# Learned estimates of DFT results for possibly hypothetical materials (not simulated directly)

Within ML-r²SCAN+rVV10, amorphous In45S10Se45 (remark: a learned potential made the glass) is found to have a density of 5.54 g cm⁻³.